Formula; Symmetry; Functional; Result
Zr₃GeN₂; P6₃/mmc; ML-DFT (r2SCAN); incompressibility 194 GPa
YGaP; Pnma; ML-hybrid DFT (HSE06); ΔHf -1.09 eV/atom